Estimates, from a fitted model

ML-estimated band gap [eV]
KAs₂Nb₃O₁₃, 3.46
In₀.₆Ga₀.₄Te₄Mo₄Se₄ (space group F4̄3m), 0.29
La2Cu0.42Te2.67Se0.33 (space group R-3m), 1.09
NaIn₀.₉₃Fe₀.₀₇O₂, 3.13
CsAl5Cd4Te12, 2.24
VMg₂N₃, 2.48
TlSc₀.₆₂In₀.₃₈Se₂, 1.13
Cu₂SrGeO₄, 2.26
TlSb₀.₈In₀.₂Te₃, 0.46
In₀.₅Ga₀.₅As₀.₃P₀.₇, 1.68
K₀.₉₇Rb₀.₀₃F, 10.40
CeOs3.88Pt0.12As12, 0.23
KTc0.25Re0.75O4, 3.72
Sr2MgP2, 1.89
HgMg₂SmCsTe₅, 1.65
B₀.₂Ga₀.₈N, 3.86
ZnGa₂Se₁.₈₁Te₂.₁₉, 1.94
BaNa5CaNb3O12, 4.56
AuTlS₂ (space group P3̄1m), 1.18
NdPS, 1.31
W₂Gd₂O₇, 0.86
BiSnScSeS₃, 0.95
AgRb₂Br₂I, 3.35
GaNaAs₂Se₅, 1.88
Ga₇Te₉.₇Se₀.₃, 1.12
Ga₃.₂₄Al₀.₇₆SnSe₇, 2.48
CaK₄Te₃O₁₂, 3.69
Ni₃Ti₄BaO₁₂, 2.33
Y2.55Eu0.45AlSe6, 1.93
Fe₂PdNa₂F₁₂, 2.35
BrF₂O₂Rb (space group Pca2₁), 4.84
BaTi₀.₉₉₉Bi₀.₀₀₁O₃ (space group Pm3̄m), 3.16